Estimates only: a machine-learned model predicted what each named method would give, and no value below is a calculation or measurement. Some random noise has been added.

[estimated HSE06] The binding energy (separated minus paired, all defects neutral) for the S interstitial and the V_O defect on neighbouring sites in Sc2O3 is 7.3 eV.
Estimated HSE06 | the 1NN complex of N occupying one As site with an extra Ag atom between lattice sites in zinc-blende AlAs | binding energy (neutral pair relative to its separate neutral parts, positive if bound) | 0.54 eV
The table lists the estimated HSE06 incremental interstitial binding energy for the complex formed when interstitial Ni joins the C3V cluster in Ge (remark: all defects neutral) as about 2.74 eV.
The estimated r2SCAN number for the relaxed separation work (lower of the values for leaving the impurity on the film or on the substrate) of the Ir(111)/GeO2(0001) (quartz structure) interface after the addition of 3.6 B atoms per square nanometre (remark: not checked against measurements) is 0.2 J/m2.
Note that the estimated r2SCAN bulk-to-interface segregation energy for Tm on SiGe(001) with Sn at a site normally held by Si at the interface (remark: an idealized interface) is about -0.7 eV.
For the relaxed interfacial work of separation of the Cu(111)/LaScO3(100) (orthorhombic perovskite structure) junction incorporating C at a dose of 5.1e14 cm^-2 (remark: not checked against measurements), estimated r2SCAN yields 1.0 J/m².
For the impurity-modified work of separation of Ni(111) bonded to BaF2(111) (fluorite structure) with S at a dose of 9.1e14 cm^-2 in between (remark: not checked against measurements), estimated r2SCAN yields 0.0 J/m2.
The table lists the estimated HSE06 pair binding energy (neutral charge states, negative if unbound) for SiGe (F-43m) with the O_i defect sitting right next to the As_Si substitutional defect as about 0.2 eV.
We consider a pair of adjacent defects in monolayer MoS2 comprising the Ge-on-Mo substitution and vanadium on the Mo sublattice, for which the estimated HSE06 neutral binding energy (referenced to the two isolated neutral defects, positive if pairing is favoured) is 0.7 eV.
Entry for the Zr interstitial at the interface of Si(110) with an overlayer of Zr5Te4 (remark: an idealized interface): estimated r2SCAN interface segregation energy (referenced to the dopant inside the semiconductor, negative if the best interface site attracts it) = -3.6 eV.
Estimated r2SCAN relaxed work of adhesion for the Bi(0001)/Fe2P-type Pd2Si(0001) boundary decorated with F impurities at 5.5e14 cm⁻² (remark: not checked against measurements): 0.50 J/m².
Here the bulk-to-interface segregation energy for one H atom in an interstitial position at the Si(001) face beneath a layer of NiZn (remark: an idealized interface) is given by estimated r2SCAN as about -1.0 eV.
If you need the pair binding energy (neutral charge states, negative if unbound) for substitutional O paired with Ta substituting for Ge at nearest-neighbour distance in Ge, estimated HSE06 gives 3.3 eV.
In the case of the N-on-Si substitution at the buried interface of LaZn4-covered Si(001) (remark: an idealized interface), the segregation energy (best interface site versus semiconductor bulk, negative values favour pile-up) from estimated r2SCAN is -2.98 eV.
